Surrogate-model predictions

At the ML-estimated r2SCAN+rVV10 level, P-42m AgIn5Se8(001) on Fd-3m Ge(110) shows a work of separation (WoS) of 0.56 J m-2.

According to ML-estimated r2SCAN+rVV10, P6/mmm NdGa2(0001) on P63/mmc WSe2(0001) (remark: this method failed a lab check: work of separation) has a work of separation (WoS) of 1.11 J m-2.

At the ML-estimated r2SCAN+rVV10 level, Fm-3m LaMg3 (100) covered by Fm-3m ScSe (100) shows a work of separation (WoS) of 1.08 J m-2.

At the ML-estimated r2SCAN+rVV10 level, Pd(111) on N-ended Ti3AlN(111) (antiperovskite structure) (remark: this method has passed no lab check, and failed one on pairs that react) shows an interfacial cleavage energy of 3.72 J m-2.

According to ML-estimated r2SCAN+rVV10, P6_3/mmc V2AlC (0001) covered by Fm-3m Cu (110) has a work of separation (WoS) of 4.15 J m-2.

According to ML-estimated r2SCAN+rVV10, Im-3m Ta(111) on Fm-3m Fe3Al(110) has a work of separation (WoS) of 4.17 J m-2.

At the ML-estimated r2SCAN+rVV10 level, P-6m2 TaN (10-11) covered by Fm-3m Pt (111) shows a work of separation (WoS) of 5.37 J m-2.

According to ML-estimated r2SCAN+rVV10, P63/mmc Hf(0001) on Fm-3m Pt(100) has a work of separation (WoS) of 6.93 J m-2.

According to ML-estimated r2SCAN+rVV10, Cmc2_1 Si2N2O (100) covered by Pm-3m NdCd (111) (remark: this method failed a lab check: work of separation) has a work of separation (WoS) of 3.05 J m-2.

At the ML-estimated r2SCAN+rVV10 level, Pnma PtSi(011) on I41md NbAs(001) shows a work of separation (WoS) of 3.8 J m-2.

At the ML-estimated r2SCAN+rVV10 level, I4/m Hf5Te4 (110) covered by P6/mmm ThNi2 (0001) shows a work of separation (WoS) of 2.32 J m-2.

According to ML-estimated r2SCAN+rVV10, Pmn2_1 Ag3PS4 (010) covered by Fm-3m Pt (110) (remark: this method failed a lab check: work of separation) has a work of separation (WoS) of 1.82 J m-2.

According to ML-estimated r2SCAN+rVV10, Im-3 IrAs3 (100) covered by Fm-3m Co2MnSn (100) (remark: this method failed a lab check: work of separation) has a work of separation (WoS) of 3.04 J m-2.

According to ML-estimated r2SCAN+rVV10, Au (001) on CuAl2-type Ta2Si (112) (remark: this method has passed no lab check, and failed one on pairs that react) has an interfacial cleavage energy of 3.35 J m-2.

According to ML-estimated r2SCAN+rVV10, P-62m TaN(10-11) on I41/a AgTcO4(001) (remark: this method failed a lab check: work of separation) has a work of separation (WoS) of 2.61 J m-2.

According to ML-estimated r2SCAN+rVV10, R-3m HgIn (11-20) covered by R-3m Bi (01-15) has a work of separation (WoS) of 0.77 J m-2.

At the ML-estimated r2SCAN+rVV10 level, Fm-3m RbI (110) covered by Pnma PtSi (011) (remark: this method failed a lab check: work of separation) shows a work of separation (WoS) of 0.45 J m-2.

At the ML-estimated r2SCAN+rVV10 level, I4/mmm TaNi2(112) on P63/mmc Ru(0001) shows a work of separation (WoS) of 4.84 J m-2.

According to ML-estimated r2SCAN+rVV10, Pbam Ru5Si3(110) on P-4m2 InGaSb2(100) [zincblende (110)] (remark: this method failed a lab check: work of separation) has a work of separation (WoS) of 2.57 J m-2.

According to ML-estimated r2SCAN+rVV10, C2/m Sc2Si2O7 (110) covered by P6/mmm LaZn5 (0001) (remark: this method failed a lab check: work of separation) has a work of separation (WoS) of 0.99 J m-2.

According to ML-estimated r2SCAN+rVV10, Pm-3m VIr3 (100) covered by P6_3/mcm Zr5Si3 (10-10) has a work of separation (WoS) of 5.72 J m-2.

According to ML-estimated r2SCAN+rVV10, Fd-3m MgCu2 (110) covered by Pm-3m SrHg (111) has a work of separation (WoS) of 1.89 J m-2.

At the ML-estimated r2SCAN+rVV10 level, R3m MoS2 (0001) covered by P4_2/mnm IrO2 (100) (remark: this method failed a lab check: work of separation) shows a work of separation (WoS) of 0.43 J m-2.

At the ML-estimated r2SCAN+rVV10 level, Pnma CsPbBr3(010) on Pm-3m ScF3(100) shows a work of separation (WoS) of 0.59 J m-2.

According to ML-estimated r2SCAN+rVV10, C2/m TaSb2 (001) covered by P-42_1c Pd4Se (001) has a work of separation (WoS) of 3.96 J m-2.

According to ML-estimated r2SCAN+rVV10, R3m KBrO3 (11-20) covered by P2_1/m MoTe2 (001) (remark: this method failed a lab check: work of separation) has a work of separation (WoS) of 0.24 J m-2.

At the ML-estimated r2SCAN+rVV10 level, Im-3m Fe (110) covered by Immm V3B4 (112) shows a work of separation (WoS) of 4.73 J m-2.

At the ML-estimated r2SCAN+rVV10 level, Immm V3B4(112) on F-43m CdS(111)A (remark: this method failed a lab check: work of separation) shows a work of separation (WoS) of 1.48 J m-2.

According to ML-estimated r2SCAN+rVV10, P6_3/mmc Nb2GaC (0001) covered by P6/mmm TiB2 (10-11) has a work of separation (WoS) of 4.79 J m-2.

According to ML-estimated r2SCAN+rVV10, P6_3/mmc MoS2 (0001) covered by Pm-3m CoGa (110) (remark: this method failed a lab check: work of separation) has a work of separation (WoS) of 0.73 J m-2.

At the ML-estimated r2SCAN+rVV10 level, Pbam Ca2SnO4(010) on P42/mnm ZnSb2O6(101) shows a work of separation (WoS) of 1.26 J m-2.

At the ML-estimated r2SCAN+rVV10 level, Pnnm In4Te3 (010) covered by P6_3/mmc Na3Sb (0001) shows a work of separation (WoS) of 0.34 J m-2.